Neural-network predictions.

IrPd2Sr2 (space group Immm) by ML-r²SCAN => cohesion energy 4.24 eV per atom
Fe3BaCsO6 (space group C2221) by ML-r²SCAN => cohesion energy 5.05 eV per atom